Machine-learning estimates, not calculations

| formula | theory | work of separation [J/m2] |
|---|---|---|
| tetragonal Ta2Ni(101)/α-Al(111) stack | surrogate r2SCAN+rVV10 | 4.53 |